compound & symmetry & method & static permittivity \\
\hline
KBa2RhH8 & P-3m1 & ML-r²SCAN & 10.1 \\